Properties predicted by machine learning for real and hypothetical materials (not simulated directly).

## monolayer MoS2 channel with an a-Ta0.7Hf0.3O2.35 dielectric
ML-r2SCAN with hybrid band edges results
remark: a learned potential made the glass; this method failed a lab check
conduction band offset (Ta0.7Hf0.3O2.35 minus MoS2): 1.38 eV

## monolayer WS2 channel with an a-Hf0.7Ta0.3S1.31N0.56 dielectric
ML-r2SCAN with hybrid band edges results
remark: a learned potential made the glass; this method failed a lab check
conduction band offset (Hf0.7Ta0.3S1.31N0.56 minus WS2): 0.71 eV

## amorphous B0.7Be0.3O1.35 on SiGe
ML-r2SCAN with hybrid band edges results
remark: a learned potential made the glass; this method failed a lab check
conduction band offset (B0.7Be0.3O1.35 minus SiGe): 3.91 eV

## GaN channel with an a-Ho0.8Ti0.2O1.6 dielectric
ML-r2SCAN with hybrid band edges results
remark: a learned potential made the glass; this method failed a lab check; 4f levels left out
conduction band offset (Ho0.8Ti0.2O1.6 minus GaN): 1.40 eV

## In2AsP channel with an a-Hf0.9B0.1O1.42N0.35 dielectric
ML-r2SCAN with hybrid band edges results
remark: a learned potential made the glass; this method failed a lab check
conduction band offset (Hf0.9B0.1O1.42N0.35 minus In2AsP): 2.66 eV

## amorphous Y1O1.09N0.27 on monolayer MoS2
ML-r2SCAN with hybrid band edges results
remark: a learned potential made the glass; this method failed a lab check
conduction band offset (Y1O1.09N0.27 minus MoS2): 2.76 eV

## Si channel with an a-Y0.7Ga0.3O1.5 dielectric
ML-r2SCAN with hybrid band edges results
remark: a learned potential made the glass; this method failed a lab check
conduction band offset (Y0.7Ga0.3O1.5 minus Si): 1.25 eV

## 4H-SiC channel with an a-Hf0.9Ga0.1O1.19N0.51 dielectric
ML-r2SCAN with hybrid band edges results
remark: a learned potential made the glass; this method failed a lab check
conduction band offset (Hf0.9Ga0.1O1.19N0.51 minus 4H-SiC): 0.18 eV

## amorphous Al0.9Pr0.1O1.5 on InP
ML-r2SCAN with hybrid band edges results
remark: a learned potential made the glass; this method failed a lab check; 4f levels left out
conduction band offset (Al0.9Pr0.1O1.5 minus InP): 2.88 eV

## GaN channel with an a-Ho2Ge2O7 dielectric
ML-r2SCAN with hybrid band edges results
remark: a learned potential made the glass; this method failed a lab check; 4f levels left out
conduction band offset (Ho2Ge2O7 minus GaN): 1.35 eV

## monolayer MoS2 channel with an a-Zr0.9Sc0.1O1.95 dielectric
ML-r2SCAN with hybrid band edges results
remark: a learned potential made the glass; this method failed a lab check
conduction band offset (Zr0.9Sc0.1O1.95 minus MoS2): 1.94 eV

## amorphous Nb0.7Er0.3O2.2 on Si
ML-r2SCAN with hybrid band edges results
remark: a learned potential made the glass; this method failed a lab check; 4f levels left out
conduction band offset (Nb0.7Er0.3O2.2 minus Si): 0.37 eV

## 4H-SiC channel with an a-Nd0.7Ti0.3O1.65 dielectric
ML-r2SCAN with hybrid band edges results
remark: a learned potential made the glass; this method failed a lab check; 4f levels left out
conduction band offset (Nd0.7Ti0.3O1.65 minus 4H-SiC): 0.07 eV

## GaN channel with an a-Y0.7La0.3O1.5 dielectric
ML-r2SCAN with hybrid band edges results
remark: a learned potential made the glass; this method failed a lab check
conduction band offset (Y0.7La0.3O1.5 minus GaN): 1.52 eV

## 4H-SiC channel with an a-Si0.6Al0.4O0.72P0.72 dielectric
ML-r2SCAN with hybrid band edges results
remark: a learned potential made the glass; this method failed a lab check
conduction band offset (Si0.6Al0.4O0.72P0.72 minus 4H-SiC): 1.21 eV

## Si channel with an a-Ga0.5Si0.5O1.27N0.32 dielectric
ML-r2SCAN with hybrid band edges results
remark: a learned potential made the glass; this method failed a lab check
conduction band offset (Ga0.5Si0.5O1.27N0.32 minus Si): 0.76 eV

## monolayer MoS2 channel with an a-AlO0.6N0.6 dielectric
ML-r2SCAN with hybrid band edges results
remark: a learned potential made the glass; this method failed a lab check
conduction band offset (Al1O0.6N0.6 minus MoS2): 1.75 eV

## monolayer WS2 channel with an a-Ta0.7Si0.3Te2.35 dielectric
ML-r2SCAN with hybrid band edges results
remark: a learned potential made the glass; this method failed a lab check
conduction band offset (Ta0.7Si0.3Te2.35 minus WS2): 0.96 eV

## amorphous InAlO3 on GaN
ML-r2SCAN with hybrid band edges results
remark: a learned potential made the glass; this method failed a lab check
conduction band offset (InAlO3 minus GaN): -0.38 eV

## monolayer MoTe2 channel with an a-Al0.9Ba0.1O1.45 dielectric
ML-r2SCAN with hybrid band edges results
remark: a learned potential made the glass; this method failed a lab check
conduction band offset (Al0.9Ba0.1O1.45 minus MoTe2): 1.87 eV

## amorphous Sn0.8B0.2O1.38N0.35 on Ga2AsP
ML-r2SCAN with hybrid band edges results
remark: a learned potential made the glass; this method failed a lab check
conduction band offset (Sn0.8B0.2O1.38N0.35 minus Ga2AsP): -0.46 eV

## GaN channel with an a-Hf0.6Y0.4O1.54N0.17 dielectric
ML-r2SCAN with hybrid band edges results
remark: a learned potential made the glass; this method failed a lab check
conduction band offset (Hf0.6Y0.4O1.54N0.17 minus GaN): 1.55 eV

## Ga2AsSb channel with an a-Ga2Hf2O7 dielectric
ML-r2SCAN with hybrid band edges results
remark: a learned potential made the glass; this method failed a lab check
conduction band offset (Ga2Hf2O7 minus Ga2AsSb): 1.65 eV

## GaN channel with an a-Ta0.6Ca0.4O1.9 dielectric
ML-r2SCAN with hybrid band edges results
remark: a learned potential made the glass; this method failed a lab check
conduction band offset (Ta0.6Ca0.4O1.9 minus GaN): 1.79 eV